Surrogate-model predictions

Q: What does estimated r2SCAN+rVV10 give for R-3m Bi4Se3(0001) on P63/mmc Nb2GaC(0001)?
A: The work of separation (WoS) is 3 J/m2.

Task: estimate the estimated r2SCAN+rVV10 result for the CuPd(110)/LaOBr(001) (matlockite structure) interface (remark: this method failed a lab check: a work of adhesion's change between two substrates).
Answer: interfacial cleavage energy 0.6 J/m2

Task: estimate the estimated r2SCAN+rVV10 result for C2/m Pt3Si(10-1) on Pnma La2TiO5(001) (remark: this method failed a lab check: work of separation).
Answer: work of separation (WoS) 1.9 J/m2

Q: What does estimated r2SCAN+rVV10 give for orthorhombic SrSn(001)/rhombohedral HgIn(101̄4)?
A: The work of separation (WoS) is 1.3 J/m2.

Task: estimate the estimated r2SCAN+rVV10 result for 1T-PtTe₂(0001)/rhombohedral BaSnF₆(112̄0) (remark: this method failed a lab check: work of separation).
Answer: work of separation (WoS) 0.2 J/m2

Q: What does estimated r2SCAN+rVV10 give for tetragonal SrMoO₄(001)/rhombohedral RbLaO₂(101̄4)?
A: The work of separation (WoS) is 0.7 J/m2.

Task: estimate the estimated r2SCAN+rVV10 result for B1 ThSe(100)/tetragonal CrO₂(100).
Answer: work of separation (WoS) 3.2 J/m2

Q: What does estimated r2SCAN+rVV10 give for cubic LaSn₃(110)/CsCl-type PrMg(110)?
A: The work of separation (WoS) is 1.9 J/m2.

Task: estimate the estimated r2SCAN+rVV10 result for hexagonal NbAu₂(101̄0)/orthorhombic Nb₅B₆(010).
Answer: work of separation (WoS) 4.6 J/m2

Task: estimate the estimated r2SCAN+rVV10 result for cubic LuMg(100)/cubic YPt₃(100).
Answer: work of separation (WoS) 5.1 J/m2

Task: estimate the estimated r2SCAN+rVV10 result for P63/mmc Os(0001) on P6/mmm ThNi2(0001).
Answer: work of separation (WoS) 4.6 J/m2

Task: estimate the estimated r2SCAN+rVV10 result for hexagonal C(0001)/zircon-type HfSiO₄(101) (remark: this method failed a lab check: work of separation).
Answer: work of separation (WoS) 0.4 J/m2

Task: estimate the estimated r2SCAN+rVV10 result for cubic SrMg(110)/tetragonal NbP(001).
Answer: work of separation (WoS) 2.4 J/m2

Task: estimate the estimated r2SCAN+rVV10 result for cubic Fe(110)/Mn5Si3-type Y₅Si₃(101̄0).
Answer: work of separation (WoS) 3.5 J/m2

Q: What does estimated r2SCAN+rVV10 give for monoclinic MnPS₃(001)/α-CaF₂(111)?
A: The work of separation (WoS) is 0.3 J/m2.

Task: estimate the estimated r2SCAN+rVV10 result for rhombohedral NaScO₂(0001)/tetragonal Si₃Ge(110) [diamond structure (100)].
Answer: work of separation (WoS) 1.6 J/m2